Machine-learning estimates, not calculations

[ML-estimated DFT (r2SCAN)] zincblende BAs, diffusion of interstitial Sb, net charge 0: migration barrier = 1.52 eV
[ML-hybrid DFT (HSE06)] wurtzite BeO, diffusion of interstitial Mo, net charge 0: migration barrier = 1.81 eV